Machine-learning estimates, not calculations

Q: What does ML-r2SCAN+rVV10 give for Pnma YF3(101) on R-3m NaYS2(0001)?
A: The work of separation is 0.5 J/m².

Q: What does ML-r2SCAN+rVV10 give for Sb(0001) deposited on TiB(101) (FeB structure) (remark: this method has passed no lab check, and failed one on pairs that react)?
A: The work of separation is 1.5 J/m².